Machine-learning estimates (not first-principles results).

We ran ML-r2SCAN+rVV10 on In3SeF7 (P3m1, #156) and found that its hole mass (along c) is 5.4 m_e. When CoFe4Pt5 (P4/mmm) is calculated with ML-r2SCAN, the cohesive energy is 5.49 eV/atom. We ran ML-r2SCAN on a (011)-oriented Li4W3O8 surface (Cccm, #66) (from the bulk band edges) and found that its electron affinity is 2.53 eV. When Mg4Ga (Cmcm, #63) is calculated with ML-r2SCAN, the volume is 21.1 Å³/atom. When BaFeUO6 (Pc, #7) is calculated with ML-r2SCAN+U and HSE06, the electronic polarisability is 17.8 Å³ per formula unit. We ran ML-PBEsol on ScNi2Si2 (I4/mmm) and found that its net moment is 0.000 μB/atom. When MgTi2V4Zn3 (R3, #146) is calculated with ML-r2SCAN, the resistivity times mean free path is 40.5 ×10⁻¹⁶ Ω m². We ran ML-r2SCAN on Y2Cu3TeNi4 (P-4m2, #115) and found that its wavelength (dip in reflectance) is 467 nm. When ScSZr (Cm, #8) is calculated with ML-r2SCAN+rVV10, the cohesive energy with spin-orbit coupling is 5.76 eV/atom. We ran ML-r2SCAN+U shifted to the HSE06 gap on HgCd2F6 (R-3, #148) and found that its birefringence at long wavelengths is 0.0122. When YRhSnGe2 (I4mm) is calculated with ML-r2SCAN (remark: probably metallic, and in good metals electrons carry most of the heat), the minimum lattice thermal conductivity is 0.609 W/(m K). We ran ML-r2SCAN on Y2Au4Zn3 (C2/m, #12) and found that its estimated band gap with spin-orbit coupling is 0.00 eV. We ran ML-r2SCAN+rVV10 on B7Te10 (R32) and found that its hole mass (in the ab plane) is 2.74 m_e. We ran ML-r2SCAN+rVV10 on Nb3Se4(10-10) on top of Al(111) and found that its contact potential is -0.45 eV. We ran ML-r2SCAN+U on NiInMoO6 (P4_2nm, #102) (at 300 kelvin) and found that its tunnelling percent of conductivity is 9.7. When Sc4C2TeS (P-6m2, #187) is calculated with ML-r2SCAN, the absorption of a small sphere in water (400 to 700 nm) is 13.7 μm²/μm³. When ilmenite-type potassium metaantimonate is calculated with ML-r2SCAN+SOC, the valence spin splitting coefficient α is 0.0000 eV Å. We ran ML-r2SCAN on AsRuSn3 (C2/m) and found that its volume is 23.1 Å³/atom. When Hf3Zn (Cmcm, #63) is calculated with ML-r2SCAN, the net moment is 0.001 μB/atom. We ran ML-r2SCAN on PbSnP4N8 (Pc, #7) and found that its r2SCAN gap without the coupling is 3.09 eV. We ran ML-r2SCAN on Cu3MnS4 (P-43m, #215) and found that its widest phonon gap is 74 cm-1. We ran ML-r2SCAN on Ca4Al14PdAu (I4_1md, #109) and found that its elastic constant (C33) is 126 GPa. When Mg14FeO (Amm2, #38) is calculated with ML-r2SCAN, the highest plasma frequency is 4.69 eV. When IrAg6I3 (R-3c) is calculated with ML-r2SCAN+rVV10, the estimated gap slope with log volume is 0.80 eV. We ran ML-r2SCAN on Ba2GaNiIr6 (P312, #149) and found that its Debye temperature is 238 K. We ran ML-r2SCAN on ZnInRhO4 (Imma) and found that its hole mass (along c) is 2.54 m_e. We ran ML-r2SCAN on Mn5In2Fe2Co2Au6 (C2) and found that its resistivity times mean free path along best axis is 14.3 ×10⁻¹⁶ Ω m². When Ba2Rh4Hf3Ga (P-4m2, #115) is calculated with ML-r2SCAN, the resistivity times mean free path along best axis is 17.0 ×10⁻¹⁶ Ω m². When YNO (P2_1/m, #11) is calculated with ML-r2SCAN, the cohesive energy is 6.37 eV/atom. When K2B2O(OH)6 (I4122) is calculated with ML-r2SCAN+SOC, the conduction spin splitting is 0.0 meV. We ran ML-r2SCAN on Y7Sn10Pt4 (Pmm2) and found that its plasmonic quality −ε1/ε2 at 633 nm is 0.04. We ran ML-r2SCAN+rVV10 on PrH2(110) on top of TiC(100) and found that its contact potential is -2.69 eV.